Task: estimate the ML-r2SCAN+rVV10 with HSE06 band edges result for the dicalcium nitride/monolayer WSi₂N₄ contact (remark: this method failed a lab check).
Answer: electron barrier 0.20 eV

Q: What does ML-r2SCAN+rVV10 with HSE06 band edges give for the iridium(111)/monolayer lead iodide contact (remark: this method failed a lab check)?
A: The electron barrier is 0.38 eV.

Task: estimate the ML-r2SCAN+rVV10 with HSE06 band edges result for the niobium nitride (100)/monolayer gallium selenide contact (remark: this method failed a lab check).
Answer: electron barrier 0.38 eV

Task: estimate the ML-r2SCAN+rVV10 with HSE06 band edges result for the palladium ditelluride/monolayer WSSe (Se side down) contact (remark: this method failed a lab check).
Answer: electron barrier 1.37 eV